Surrogate-model predictions for possibly hypothetical materials (not first-principles results)

compound & functional & remark & electron barrier height [eV] \\
\hline
hexagonal thulium(0001)/rhombohedral Ba3W2O9(11-20) & ML-r2SCAN+rVV10 with HSE06 band edges & this method failed a lab check; 4f levels left out & 0.5 \\
R-3m Bi(01-12) on I-42d CuInS2(110) & ML-r2SCAN+rVV10 with HSE06 band edges & this method failed a lab check & 0.3 \\